{"compound": "Co2Mg3", "space_group": "C2/m", "method": "ML-r2SCAN", "imaginary part of the interband dielectric function at 1 eV": 29.5}
{"compound": "Zn5Co5Te2", "space_group": "P-62m", "method": "ML-r2SCAN", "imaginary part of the interband dielectric function at 1 eV": 26.4}